# Output of a DFT surrogate (not simulated directly)

Co4YCeGe4 (space group P4/mmm) / ML-DFT-r2SCAN / free-carrier plasma frequency 3.10 eV
ordered Ta2.5Nb0.5Ru2 (space group C2/m) / ML-DFT-r2SCAN / free-carrier plasma frequency 3.82 eV
Er5As4Se (space group Immm) / ML-DFT-r2SCAN / intraband plasma energy at the r2SCAN level 3.53 eV
CrY6Se5 (space group C2/m) / ML-DFT-r2SCAN / free-carrier plasma frequency 1.93 eV
ordered FeTe1.5Se0.5 (space group C2/m) / ML-r2SCAN+rVV10 / free-carrier plasma frequency 2.68 eV
Sn8NS3 (space group Im-3) / ML-DFT-r2SCAN / free-carrier plasma frequency 2.13 eV
Fe6HfGe4 (space group P-6m2) / ML-DFT-r2SCAN / free-carrier plasma frequency 1.93 eV
Sn2Au3Li (space group Pn-3m) / ML-DFT-r2SCAN / intraband plasma energy at the r2SCAN level 6.58 eV
Y6GeAs5 (space group C2/m) / ML-r2SCAN+rVV10 / free-carrier plasma frequency 2.84 eV
MoTaSc3 (space group C2/m) / ML-DFT-r2SCAN / free-carrier plasma frequency 2.39 eV
In9Fe2Sr (space group P6/mmm) / ML-DFT-r2SCAN / free-carrier plasma frequency 2.47 eV
In4Al3Ta3Ca3 (space group I4/mmm) / ML-r2SCAN, from the Fermi surface / ⟨ωp⟩ 3.02 eV
Lu2AuHg (space group Fm-3m) / ML-DFT-r2SCAN / free-carrier plasma frequency 5.47 eV
Zn2Cu2MgCa (space group P-3m1) / ML-DFT-r2SCAN / free-carrier plasma frequency 6.45 eV
HfMgGa3SnPt3 (space group P6/mmm) / ML-DFT-r2SCAN / free-carrier plasma frequency 4.64 eV
Sn2TiTe (space group I41/amd) / ML-r2SCAN+rVV10 / free-carrier plasma frequency 3.15 eV